Estimated by a model fitted to DFT

crystal; method; remark; interface separation energy [J/m^2]
cubic Ir(100) grown on cubic HfRu(100); ML-r2SCAN+rVV10; -; 6.4
Pm-3m CoGa(110) on P63/m PrBr3(10-11); ML-r2SCAN+rVV10; this method failed a lab check: work of separation; 0.3